{"formula": "Sc7Pt2Al", "sg": "P4/mbm", "xc": "ML-r2SCAN", "σ_abs/V for a small spherical nanoparticle in water at λ = 400–700 nm [μm²/μm³]": 20.6}
{"formula": "Ag3TeS3Br", "sg": "R3m", "xc": "ML-r2SCAN", "summed IR intensity ΣI_IR [km/mol]": 996}
{"formula": "Hg3Se2Te", "sg": "P63/m", "xc": "ML-r²SCAN and r²SCAN+rVV10", "ω_LO,max [cm^-1]": 187}
{"formula": "TcNiZn3", "sg": "Cmcm", "xc": "ML-r2SCAN", "largest intraband plasma frequency [eV]": 4.17}
{"formula": "In2Nb6MgCl18", "sg": "R-3", "xc": "ML-r²SCAN+U shifted to the HSE06 gap", "refractive index n in the crystallographic c direction at λ = 589 nm": 2.39}
{"formula": "Zr5Mn8Ga8Pt35", "sg": "P1", "xc": "ML-r2SCAN", "imaginary part of the dielectric constant due to interband transitions at 0.75 eV": 51}
{"formula": "a-Sn-Ca-In-O (cation ratio Sn:Ca:In = 40:32:28)", "xc": "ML-r²SCAN+rVV10", "remark": "a learned potential made the glass", "mean cationic coordination number ⟨CN⟩": 5.77}
{"formula": "La4SnSe3", "sg": "I4/mmm", "xc": "ML-HSE06", "predicted SOC-corrected band gap [eV]": 0.00}
{"formula": "InPdSe2", "sg": "R3m", "xc": "ML-r²SCAN+rVV10", "imaginary part of the dielectric constant due to interband transitions at 2 eV": 8.7}
{"formula": "Mn4NiCu", "sg": "P4/mcc", "xc": "ML-r2SCAN", "spectral reflectance R(λ) at 650 nm [%]": 54.7}
{"formula": "Rb5Sc3TcF15", "sg": "Cc", "case": "at 300 K", "xc": "ML-r2SCAN", "heat-capacity-weighted relative anharmonic linewidth (% of phonon frequency)": 6.29}
{"formula": "BaTi2", "sg": "Fd-3m", "xc": "ML-r2SCAN", "ν": 0.306}